Surrogate-model predictions

At the estimated r2SCAN+rVV10 level, TbHg(100) (Pm-3m) on BaNb4O6(001) (P4/mmm) shows a work of separation of 2.3 J/m². According to estimated r2SCAN+rVV10, Cmcm ScGe(111) on I4mm BaSrTi2O6(100) [perovskite (110)] (remark: this method failed a lab check: work of separation) has a work of separation of 1.81 J/m². According to estimated r2SCAN+rVV10, BaZnF4(010) (Cmc2_1) on LaLuO3(001) (Pnma) has a work of separation of 1.05 J/m². At the estimated r2SCAN+rVV10 level, BaHCl(001) (P4/nmm) on Mg3NF3(100) (Pm-3m) shows a work of separation of 0.6 J/m².